{"compound": "europium manganese phosphide (EuMn2P2)", "space_group": "I4/mmm", "method": "ML-r²SCAN", "ħω_p (max) [eV]": 1.4}
{"compound": "La-Mg-Ni-Pd compound La2Mg4NiPd", "space_group": "Amm2", "method": "ML-r²SCAN", "ħω_p (max) [eV]": 3.9}
{"compound": "lanthanum aluminum silicide (La2AlSi3)", "space_group": "Imm2", "method": "ML-r²SCAN", "ħω_p (max) [eV]": 4.5}
{"compound": "Ca2MnCu4Ga3", "space_group": "P-4m2", "method": "ML-r²SCAN", "ħω_p (max) [eV]": 4.7}
{"compound": "Ti6Ga3Ge2Ir2Pt10", "space_group": "Amm2", "method": "ML-r²SCAN", "ħω_p (max) [eV]": 2.9}
{"compound": "Y2Rh6O", "space_group": "I4/mmm", "method": "ML-r²SCAN", "ħω_p (max) [eV]": 4.4}
{"compound": "magnesium platinum tin silicide (Mg4Pt2SnSi)", "space_group": "P-6m2", "method": "ML-r²SCAN", "ħω_p (max) [eV]": 5.3}
{"compound": "Pt-Ba-Bi compound PtBa6Bi2", "space_group": "P-62m", "method": "ML-r2SCAN+rVV10", "ħω_p (max) [eV]": 1.7}
{"compound": "Mg-Ti-Zn-Co compound Mg9Ti3Zn23Co2", "space_group": "Cccm", "method": "ML-r²SCAN", "ħω_p (max) [eV]": 3.4}
{"compound": "Ca6Si5S2", "space_group": "Pmmn", "method": "ML-r²SCAN", "ħω_p (max) [eV]": 3.1}
{"compound": "PrThSiNiRu2", "space_group": "P4/mmm", "method": "ML-r²SCAN", "ħω_p (max) [eV]": 3.5}
{"compound": "Pd-Ga-Al compound Pd2Ga2Al", "space_group": "P2_12_12_1", "method": "ML-r²SCAN", "ħω_p (max) [eV]": 4.7}